Estimates, from a fitted model

Columns: ML-estimated highest optical mode frequency [cm⁻¹]; ML-estimated characteristic Debye temperature [K]
Na3MnFe2O8 is 750 400
CoP2S4 is 540 260
Ba4SN4 is 1100 199
NiP2O4 is 1100 440
Mg2P0.72Ir4.25Rh0.75B2 (P4/mbm, no. 127) is 640 342
Ti5Al6 (Cmmm, no. 65) is 350 548
Hf4Zn2O is 450 273
KReCl4Se2 is 360 143
Sr2Cr2O7 (Fd-3m, no. 227) is 900 367
Cs2PtC1.9B0.1 is 2000 170
H9PbC2NCl2O4 is 3300 252
KFeAsIO5 (P-1, no. 2) is 910 274
LiMgB3H12 is 2500 432
Si2H4PtC6Br2 is 3200 214
Rb2LiGaSi6O15 is 1200 465
Zn2NBr0.4I0.6 (Pnma, no. 62) is 620 268
Rb3Mn2Cl9 is 350 177
BaCd2Pb2O7 is 610 292
K9Lu2Cd3H21 is 1400 291
Sc4.9Y0.1GeS4 is 330 452
Hf6S7Br10 is 370 157
Cs5TbCo2N12O24 is 1500 236
Tl3NbSe4 is 280 118
MgCrO2 is 610 652